Output of a DFT surrogate for known or invented materials (not calculations):

- Hf2Ni4InAl (Immm): ML-DFT-r2SCAN bulk modulus B 163 GPa